Neural-network predictions for possibly hypothetical materials (not simulated directly)

The (0 1 1) surface plane of Sr5P9 (space group #43) was studied in ML-r²SCAN+rVV10, where its vacuum work function equals 3.60 eV.